Machine-learning estimates for real and hypothetical materials (not calculations)

A S<sub>O</sub> center in CaGe<sub>2</sub>O<sub>5</sub> in No. 2 was studied in ML-HSE06 (remark: further charges may be stable), where its acceptor ionization energy (-/0) equals 4.64 eV.
Ni and Zr on each other's sites in NiZrO3 in R-3 (charge: 0) was studied in ML-r2SCAN+U, where its E<sub>f</sub> (close antisite pair) equals 1.44 eV.